Surrogate-model predictions

[surrogate HSE06] 4H-carborundum, silicon-vacancy-assisted migration of silicon-site gold, doubly negative: migration barrier = 3.55 eV
[ML-estimated r2SCAN] rutile germanium(IV) oxide, arsenic hopping between interstitial positions, singly positive: migration barrier = 0.91 eV
[surrogate r2SCAN] zinc-blende boron monoarsenide, lutetium hopping between interstitial positions, singly positive: migration barrier = 1.74 eV
[ML-r2SCAN] θ-aluminum(III) oxide, bromine hopping between interstitial positions, triply positive: migration barrier = 0.94 eV